| Formula | Space group | Theory | Permittivity at 633 nm (ε2) |
|---|---|---|---|
| monoclinic LiZrBi7Pd12 | No. 6 | ML-r²SCAN | 20.8 |
| orthorhombic Al7Zn3N2 | No. 65 | ML-r²SCAN | 29.1 |
| rhombohedral HfTa4Zn5Ni6Pt | No. 160 | ML-r²SCAN | 22.8 |
| tetragonal SrAu3Ga4 | No. 123 | ML-r²SCAN | 18.8 |
| Sr2Au4InSn3 | I-42m | ML-r²SCAN | 14.7 |
| tetragonal Sc4Sb5Zn | No. 123 | ML-r²SCAN | 19.1 |
| orthorhombic Ti3Ga4Al | No. 51 | ML-r²SCAN | 21.7 |
| hexagonal Ba18Co2As3Rh4 | No. 186 | ML-r2SCAN+rVV10 | 11.5 |